ML estimates for known or invented materials (not first-principles results):

| compound | functional | remark | conduction band offset of AlP0.3125Sb0.6875 with respect to In0.625Ga0.375As [eV] |
|---|---|---|---|
| In0.625Ga0.375As/AlP0.3125Sb0.6875 on InP(001) | ML-HSE06+SOC | this method failed a lab check | 0.88 |